Machine-learning estimates, not calculations

ML-estimated HSE06 hybrid DFT predicts that a Ca dopant on a Zr site adjacent to an interstitial N atom in hafnium zirconium oxide (HfZrO4) (space group Pc) (an ordered alloy) (remark: shallow levels aren't counted) has a transition level ε(2+/+) measured from the VBM of 1.01 eV. ML-predicted HSE06 hybrid DFT gives a Ba dopant on a Zn site adjacent to a vacant Zn site in wurtzite ZnO (space group P63mc) a complex binding energy (positive means attraction) for Fermi level in the middle of the gap of 0.82 eV. surrogate HSE06 hybrid DFT gives Ca on Al's site next to interstitial Na in alpha-Al2O3 (space group R-3c) (remark: shallow levels aren't counted) a transition level ε(0/2-) measured down from the CBM of 0.2 eV. estimated r2SCAN meta-GGA gives Va_{N}-mediated Cl_{N} diffusion in zirconium nitride (ZrN) (space group Fm-3m) (rock-salt) a migration barrier of 3.77 eV. estimated HSE06 hybrid DFT predicts that interstitial Be (Be_{i}) diffusion in scandium oxide (Sc2O3) (space group Ia-3) (bixbyite, +2 charge state) has a migration barrier of 1.58 eV. ML-estimated HSE06 hybrid DFT gives Li on Ga's site next to O on Ga's site in β-Ga2O3 (space group C2/m) a complex binding energy (positive means attraction) for Li_{Ga}[2-] + O_{Ga}[+] -> (Li_{Ga}-O_{Ga})[-] of 1.64 eV. ML-HSE06 hybrid DFT predicts that a Hf dopant on a Si site adjacent to an interstitial Mn atom in beta-Si3N4 (remark: shallow levels aren't counted) has a transition level ε(-/2-) measured from the VBM of 5.11 eV. ML-predicted HSE06 hybrid DFT gives a P dopant on a Te site adjacent to a Sn dopant on a Cd site in sphalerite-type CdTe a complex binding energy (positive means attraction) for P_{Te}[-] + Sn_{Cd}[0] -> (P_{Te}-Sn_{Cd})[-] of 0.42 eV. surrogate HSE06 hybrid DFT gives Sc on Hf's site next to Ta on Hf's site in monoclinic HfO2 (space group P21/c) (remark: shallow levels aren't counted) a transition level ε(0/-) measured from the VBM of 4.79 eV. estimated HSE06 hybrid DFT gives interstitial Co (Co_{i}) diffusion in aluminum arsenide (AlAs) (space group F-43m) (zinc-blende, +1 charge state) a migration barrier of 0.66 eV. ML-estimated HSE06 hybrid DFT predicts that an Ag dopant on an In site adjacent to a Li dopant on a Zn site in indium gallium zinc oxide (InGaZnO4) (space group P2/m) (an ordered alloy) (remark: shallow levels aren't counted) has a transition level ε(0/-) measured from the VBM of 0.81 eV. estimated HSE06 hybrid DFT predicts that Hf on Al's site next to Mn on Al's site in wurtzite AlN (space group P63mc) has a complex binding energy (positive means attraction) for Hf_{Al}[0] + Mn_{Al}[-] -> (Hf_{Al}-Mn_{Al})[-] of 0.55 eV. ML-HSE06 hybrid DFT gives Ga on C's site next to N on Si's site in 4H-SiC (space group P63mc) a complex binding energy (positive means attraction) for neutral pair from neutral constituents of 3.34 eV. ML-predicted HSE06 hybrid DFT gives C on S's site next to Mg on Mo's site in 2H-MoS2 (space group P63/mmc) a complex binding energy (positive means attraction) for C_{S}[0] + Mg_{Mo}[2-] -> (C_{S}-Mg_{Mo})[2-] of 0.55 eV. estimated HSE06 hybrid DFT predicts that a Be dopant on an In site adjacent to a Sb dopant on an In site in cubic InP (space group F-43m) has a complex binding energy (positive means attraction) for Fermi level at the conduction band minimum of 0.34 eV. surrogate HSE06 hybrid DFT predicts that substitutional Al adjacent to an interstitial Mn atom in diamond-cubic Ge has a complex binding energy (positive means attraction) for Al_{Ge}[-] + Mn_{i}[2+] -> (Al_{Ge}-Mn_{i})[+] of 0.89 eV.